Approximate values from a learned model.

When MgO(100) [Fm$\bar{3}$m] covered by RuO$_2$(101) [P4$_2$/mnm] is calculated with ML-r2SCAN+rVV10 with HSE06 band edges (remark: this method failed a lab check), the hole Schottky barrier is 2.26 eV. When CaS(100) [Fm$\bar{3}$m] covered by Ta$_2$N(0001) [P$\bar{3}$1m] is calculated with ML-r2SCAN+rVV10 with HSE06 band edges (remark: this method failed a lab check), the hole Schottky barrier is 3.12 eV. We ran ML-r2SCAN+rVV10 with HSE06 band edges on SrTiO$_3$(110) [Pm$\bar{3}$m] covered by Ti$_5$Se$_4$(100) [I4/m] (remark: this method failed a lab check) and found that its hole Schottky barrier is 3.30 eV. When RbNdSe$_2$(0001) [R$\bar{3}$m] covered by Ti$_2$GaC(0001) [P6$_3$/mmc] is calculated with ML-r2SCAN+rVV10 with HSE06 band edges (remark: this method failed a lab check; 4f levels left out), the hole Schottky barrier is 0.00 eV. When Cmcm YGe3(021) on I-42d SiO2(101), fit 3 is calculated with ML-r2SCAN+rVV10 with HSE06 band edges (remark: this method failed a lab check), the hole Schottky barrier is 4.94 eV. We ran ML-r2SCAN+rVV10 with HSE06 band edges on P63/mmc Ti(10-10) on R3c ZnSnO3(11-20) (remark: this method failed a lab check) and found that its hole Schottky barrier is 3.50 eV. We ran ML-r2SCAN+rVV10 with HSE06 band edges on Y$_2$GeO$_5$(10$\bar{1}$) [C2/c] covered by Mo$_3$B$_2$(201) [P4/mbm] (remark: this method failed a lab check) and found that its hole Schottky barrier is 4.22 eV. When BeSe(110) [F$\bar{4}$3m] covered by LaPt$_2$(111) [Fd$\bar{3}$m] is calculated with ML-r2SCAN+rVV10 with HSE06 band edges (remark: this method failed a lab check), the hole Schottky barrier is 1.92 eV.